Machine-learning estimates, not calculations

Compound & Theory & Remark & Work of separation [J/m²] \\
\hline
P63/mmc Cd(10-11) on Fd-3m HfW2(100) & ML-estimated r2SCAN+rVV10 & - & 3.1 \\
film of tetragonal ZnSiAs$_{2}$ (110) on orthorhombic YCrO$_{3}$ (001) & ML-estimated r2SCAN+rVV10 & - & 1.6 \\
Fm-3m ScAs(100) on Pbam Ru5Si3(100) & ML-estimated r2SCAN+rVV10 & - & 2.7 \\
film of rhombohedral SrSn$_{2}$As$_{2}$ (0001) on tetragonal Hf$_{3}$Te$_{2}$ (001) & ML-estimated r2SCAN+rVV10 & - & 0.4 \\
film of hexagonal Ru (0001) on B1 HoS (100) & ML-estimated r2SCAN+rVV10 & - & 2.4 \\
ε-TaN-type TaN (10$\bar{1}$1) with a Fe (110) overlayer & ML-estimated r2SCAN+rVV10 & this method has passed no lab check, and failed one on pairs that react & 3.7 \\
film of D03-ordered Fe$_{3}$Al (100) on rhombohedral TlSbTe$_{2}$ (10$\bar{1}$4) & ML-estimated r2SCAN+rVV10 & this method failed a lab check: work of separation & 2.4 \\
film of tetragonal FePt (001) on tetragonal Sr$_{4}$P$_{2}$O (001) & ML-estimated r2SCAN+rVV10 & this method failed a lab check: work of separation & 1.8 \\
film of tetragonal GeO$_{2}$ (100) on tetragonal Ba$_{3}$TiS$_{5}$ (001) & ML-estimated r2SCAN+rVV10 & - & 0.9 \\
film of tetragonal Sr$_{2}$ZnN$_{2}$ (001) on cubic LaAlO$_{3}$ (110) & ML-estimated r2SCAN+rVV10 & - & 0.8 \\
film of orthorhombic Gd$_{3}$GaO$_{6}$ (110) on orthorhombic K$_{2}$PtS$_{2}$ (001) & ML-estimated r2SCAN+rVV10 & - & 0.9 \\
Pnma ZrPtGe(100) on I-42d MgGeP2(110) & ML-estimated r2SCAN+rVV10 & this method failed a lab check: work of separation & 2.6 \\
film of orthorhombic Y$_{3}$Ge$_{5}$ (001) on TaN (10$\bar{1}$0) (P$\bar{6}$m2) & ML-estimated r2SCAN+rVV10 & - & 1.4 \\
Cmcm CaPtO3(110) on Fd-3m Ca2Nb2O7(110) & ML-estimated r2SCAN+rVV10 & - & 1.1 \\
film of tetragonal PbTiO$_{3}$ (100) on rhombohedral Ba$_{2}$NF (10$\bar{1}$4) & ML-estimated r2SCAN+rVV10 & - & 3 \\
film of rhombohedral Sb$_{2}$Te$_{3}$ (0001) on rhombohedral CaCN$_{2}$ (01$\bar{1}$2) & ML-estimated r2SCAN+rVV10 & - & 0.3 \\
film of B32 LiGa (111) on cubic YMg (110) & ML-estimated r2SCAN+rVV10 & - & 1.4 \\
C2 BaTi2O5(10-1) on Fm-3m AgBr(110) & ML-estimated r2SCAN+rVV10 & - & 0.8 \\
Fddd TiGe2(111) on P-3m1 Sm2O2Se(01-11) & ML-estimated r2SCAN+rVV10 & this method failed a lab check: work of separation & 0.6 \\
film of hexagonal SrAg$_{5}$ (11$\bar{2}$1) on β-Ta$_{2}$N (10$\bar{1}$0) & ML-estimated r2SCAN+rVV10 & - & 2.5 \\
film of hexagonal NbB$_{2}$ (0001) on tetragonal La$_{2}$O$_{2}$Te (102) & ML-estimated r2SCAN+rVV10 & this method failed a lab check: work of separation & 1.2 \\
film of tetragonal ScVO$_{4}$ (100) on C-type Lu$_{2}$Si$_{2}$O$_{7}$ (010) & ML-estimated r2SCAN+rVV10 & - & 1.1 \\
P21/c MoO2(10-1) on R-3m NaHF2(11-20) & ML-estimated r2SCAN+rVV10 & this method failed a lab check: work of separation & 0.7 \\
I4/mmm MoSi2(001) on P4/mmm NbIr(110) & ML-estimated r2SCAN+rVV10 & - & 4.5 \\
SiO2(001) [I-42d] on cubic Tl2PtCl6(100) & ML-estimated r2SCAN+rVV10 & - & 1.1 \\
film of B35 CoSn (10$\bar{1}$0) on tetragonal Ni$_{2}$B (101) & ML-estimated r2SCAN+rVV10 & - & 3.5 \\
film of face-centered cubic Al (111) on cubic HfRu (110) & ML-estimated r2SCAN+rVV10 & - & 3.4 \\
P-6m2 WN(0001) on Pnma SrCO3(001) & ML-estimated r2SCAN+rVV10 & this method failed a lab check: work of separation & 0.8 \\
Fm-3m Ir(110) on I4/m Zr5Te4(100) & ML-estimated r2SCAN+rVV10 & - & 3.7 \\
film of distorted antiperovskite Ca$_{3}$AsN (100) on monoclinic ZrSe$_{3}$ (001) & ML-estimated r2SCAN+rVV10 & - & 1 \\
film of orthorhombic IrGe (001) on cubic MgS (100) & ML-estimated r2SCAN+rVV10 & this method failed a lab check: work of separation & 0.7 \\
Pm-3m Fe4N(100) on Pm-3m TiRe(111) & ML-estimated r2SCAN+rVV10 & - & 5.4 \\